Machine-learning estimates, not calculations

estimated HSE06 predicts that fluorine on the oxygen site next to a Be_i interstitial in β-Ga2O3 has a binding energy (positive if they attract) (F_O(+1) + Be_i(+2) → F_O–Be_i(+3)) of -0.79 eV.